# Predictions of a model fitted to DFT (not simulated directly)

ML-r2SCAN+rVV10 run on (010)-oriented YKSiS4 surface (P21/c) finished: height of occupied surface states above the valence-band maximum (VBM) = 0.454 eV
ML-r2SCAN+U run on La2CoMnO6 (R-3), (11-20) surface finished: height of occupied surface states above the valence-band maximum (VBM) = 0.114 eV